- MgSnAs2 (I-42d), Sn on As's site: ML-HSE06 (remark: further charges may be stable) charge-state transition level (+1/0) referenced to the VBM 0.2 eV
- rhombohedral K27Ba4Ca7Au intermetallic (R-3m): ML-r2SCAN formation enthalpy 0.0 eV atom⁻¹
- tetragonal Ba2Ca2P2O (I4/mmm): ML-r2SCAN and r2SCAN+rVV10 total (electronic + ionic) dielectric constant 21
- YHf3Sc2O3 (P-3): ML-r2SCAN rigidity modulus 75 GPa
- Se70Ge22Sb8 glass: ML-r2SCAN+rVV10 (remark: a learned potential made the glass) energy of formation ΔEf -0.2 eV atom⁻¹
- orthorhombic Sc5ON4 (Immm): ML-r2SCAN predicted energy band gap 0.0 eV
- Ti (P63/mmc), dilute Si solute: ML-r2SCAN heat of solution ΔH_sol from the pure element -1.4 eV
- monoclinic Rb2CeCl4F2 (C2/m): ML-r2SCAN+rVV10 hole eff. mass 3 mₑ
- amorphous Si0.8Ta0.2O2.1 on GaAs: ML-r2SCAN with hybrid band edges (remark: a learned potential made the glass; this method failed a lab check) conduction band offset (CBO, Si0.8Ta0.2O2.1 relative to GaAs) 2.6 eV
- tetragonal WOBr3 (P4_2/mnm): ML-r2SCAN+U+rVV10 rigidity modulus 20 GPa
- Ru(0001) deposited on Sc-terminated aluminium diboride-structured ScB2(11−21): ML-r2SCAN+rVV10 (remark: this method failed a lab check) reversible work per unit area to separate the interface into two free surfaces 3.3 J/m²
- monoclinic vanadium gold carbide V3AuC2 (P2/m): ML-r2SCAN predicted energy band gap 0.0 eV
- monoclinic lanthanum rhodium gold carbide La6RhAu2C (P2_1/c): ML-r2SCAN rigidity modulus 17 GPa
- orthorhombic titanium germanide TiGe (Pnma): ML-r2SCAN r2SCAN plasma frequency 2.0 eV
- Sr0.5Pb0.5HfO3–Sr0.5Pb0.5ZrO3 heterointerface, coherently strained to (001)-oriented PrScO3: an ML model of a dielectric-dependent hybrid + SOC (remark: this method failed a lab check) ΔEc (Sr0.5Pb0.5ZrO3 relative to Sr0.5Pb0.5HfO3) 0.1 eV
- Hf3C2In2 (P-3m1): ML-r2SCAN bulk modulus B 127 GPa
- orthorhombic strontium beryllium oxide SrBeO2 (Pbam): ML-r2SCAN formation enthalpy -2.9 eV atom⁻¹
- tetragonal magnesium beryllium carbide MgBeC (P4/nmm), temperature: 300: ML-r2SCAN+rVV10 isotope-pure κph at T = 300 K, averaged over directions (BTE, r2SCAN) 24 W m⁻¹ K⁻¹
- monoclinic barium aluminum phosphide Ba3AlP3 (P2_1/c), barium monovacancy, in the growth environment that most promotes this defect: ML-r2SCAN+rVV10 with HSE06 band edges (remark: further charges may be stable) energy of defect formation with the Fermi level at the gap centre 1.7 eV
- orthorhombic Y3RhSn2 intermetallic (Pnma), (100) surface plane: ML-r2SCAN vacuum work function 3.6 eV
- trigonal ZnSnGePd3Pt3 (P3m1): ML-r2SCAN bulk modulus B 173 GPa
- tetragonal Zr8Zn intermetallic (I4/mmm): ML-r2SCAN rigidity modulus 32 GPa
- orthorhombic Cs2TcO3Cl3 (Pnma): ML-r2SCAN+rVV10 bulk modulus B 17 GPa
- ThOS (P213): ML-DD-r2SCANH predicted energy band gap 4.4 eV